These calculated values have been blurred a little, so none is exact

{"formula": "monoclinic ZrO₂", "case": "F–F complex (F_O–F_O)", "xc": "approximate HSE", "(+2/+1) thermodynamic transition level above the valence band edge [eV]": 5.17}
{"formula": "zinc-blende SiGe", "sg": "F-43m", "case": "C on Si's site next to interstitial H, an ordered alloy", "xc": "approximate HSE", "remark": "C_Si–H_i(-1) can rearrange into a lower defect; C_Si–H_i can rearrange into a lower defect", "(0/−1) thermodynamic transition level above the valence band edge [eV]": 1.23}
{"formula": "2H-WSe₂", "case": "P–vacancy complex (P_Se–V_Se)", "xc": "approximate HSE", "(0/−1) thermodynamic transition level above the valence band edge [eV]": -0.19}
{"formula": "monoclinic Ga₂O₃", "case": "Cl–Hf complex (Cl_O–Hf_Ga)", "xc": "approximate HSE", "remark": "the host may rearrange around Cl_O–Hf_Ga(0); at or just beyond a band edge in HSE06", "(+2/0) thermodynamic transition level above the valence band edge [eV]": 4.19}
{"formula": "c-Si", "case": "Sb–F complex (Sb_Si–Fᵢ)", "xc": "approximate HSE", "(+2/0) thermodynamic transition level above the valence band edge [eV]": -0.37}
{"formula": "wurtzite AlN", "sg": "P63mc", "case": "Ca on Al's site next to Ge on Al's site", "xc": "approximate HSE", "(+1/0) thermodynamic transition level above the valence band edge [eV]": 1.72}
{"formula": "m-HfO₂", "case": "In–Sr complex (In_Hf–Sr_Hf)", "xc": "approximate HSE", "remark": "the host may rearrange around In_Hf–Sr_Hf(0); the host may rearrange around In_Hf–Sr_Hf(-1)", "(0/−1) thermodynamic transition level above the valence band edge [eV]": 1.1}
{"formula": "HfZrO₄", "sg": "#7", "case": "Sc–W complex (Sc_Hf–W_Hf), long-range-ordered alloy", "xc": "approximate HSE", "(+1/0) thermodynamic transition level above the valence band edge [eV]": 2.93}